Surrogate-model predictions for possibly hypothetical materials.

Calculations on an O-site vacancy in tetragonal ScNb3Fe2O12 (I-4, No. 82) (growth conditions giving the lowest defect formation energy) with ML-r²SCAN with HSE06 band edges (remark: further charges may be stable) yield a formation energy with the Fermi level at midgap of -0.28 eV. Calculations on a Be self-interstitial in tetragonal Zn3BeSe4 (I-42m, No. 121) (growth conditions giving the lowest defect formation energy) with ML-r²SCAN with HSE06 band edges (remark: further charges may be stable) yield a formation energy with the Fermi level at midgap of 2.39 eV. Calculations on Mg substituting for Y in double perovskite Sr2YSbO6 (growth conditions giving the lowest defect formation energy) with ML-r²SCAN with HSE06 band edges (remark: further charges may be stable) yield a formation energy with the Fermi level at midgap of -0.61 eV. Calculations on Mo substituting for vanadium in triclinic Sr2BiV3O11 (P-1, No. 2) (growth conditions giving the lowest defect formation energy) with ML-r²SCAN with HSE06 band edges (remark: further charges may be stable) yield a formation energy with the Fermi level at midgap of -0.40 eV. Calculations on C on O's site in ZnO (Fm-3m) with an ML model of the study of a defect (r²SCAN, against HSE06's band edges) (remark: further charges may be stable) yield a ΔEf of the defect at midgap under optimal growth conditions for its formation of 3.88 eV. With ML-r²SCAN with HSE06 band edges, we obtain for Te on P's site in AgAl2PTe2 (I-4m2) (in the growth that favours it most) (remark: further charges may be stable) a formation energy with the Fermi level at midgap of 0.64 eV. Calculations on Ag on Sr's site in SrCu2GeS4 (P3221) (in the growth that favours it most) with ML-r²SCAN with HSE06 band edges (remark: further charges may be stable) yield a formation energy with the Fermi level at midgap of 0.66 eV. Calculations on Mg on Cu's site in Cu3PSe4 (Pmn21) (in the growth that favours it most) with ML-r²SCAN with HSE06 band edges (remark: further charges may be stable) yield a formation energy with the Fermi level at midgap of 0.96 eV. Calculations on an Au-site vacancy in tetragonal AuGa3As2Te2 (P-4m2, No. 115) (growth conditions giving the lowest defect formation energy) with ML-r²SCAN with HSE06 band edges (remark: further charges may be stable) yield a formation energy with the Fermi level at midgap of -0.16 eV. With ML-r²SCAN with HSE06 band edges, we obtain for Li substituting for Zn in orthorhombic ordered Mg0.75Zn0.25O (Pmmm, No. 47) (growth conditions giving the lowest defect formation energy) (remark: further charges may be stable) a formation energy with the Fermi level at midgap of -0.89 eV. With ML-r²SCAN with HSE06 band edges, we obtain for a Se-site vacancy in monoclinic RhFeSeS (Cc, No. 9) (growth conditions giving the lowest defect formation energy) (remark: further charges may be stable) a formation energy with the Fermi level at midgap of 2.18 eV. With ML-r²SCAN with HSE06 band edges, we obtain for Al substituting for Sc in monoclinic Sr4Sc2SbAsO12 (C2/c, No. 15) (growth conditions giving the lowest defect formation energy) (remark: further charges may be stable) a formation energy with the Fermi level at midgap of 0.30 eV.